A fitted model's guesses for materials that may not exist (not first-principles results).

Task: estimate the ML-DFT (r2SCAN) result for RbKHgO2 (I4mm).
Answer: bulk modulus 28 GPa

Task: estimate the ML-DFT (r2SCAN) result for the scandium manganese silicide Sc₂MnSi₃ (Fmmm, orthorhombic).
Answer: bulk modulus 102 GPa

Task: estimate the ML-DFT (r2SCAN) result for intermetallic YPtAl (Pnma, orthorhombic).
Answer: bulk modulus 121 GPa

Task: estimate the ML-r2SCAN+rVV10 result for Pb(PF6)F (P-1).
Answer: bulk modulus 41 GPa

Q: What does ML-DFT (r2SCAN) give for Gd₃Dy₂₁As₈O₄₈ (Cmc2₁, orthorhombic)?
A: The bulk modulus is 115 GPa.

Task: estimate the ML-DFT (r2SCAN) result for K₂Mg₃P₄O₁₂F₄ (P2₁/c, monoclinic).
Answer: bulk modulus 52 GPa

Task: estimate the ML-DFT (r2SCAN) result for intermetallic Dy₃Nb₂Zn₁₂In (I4̄m2, tetragonal).
Answer: bulk modulus 99 GPa

Task: estimate the ML-DFT (r2SCAN) result for Ba₂ZnSi₃Ge₄ (P4̄m2, tetragonal).
Answer: bulk modulus 62 GPa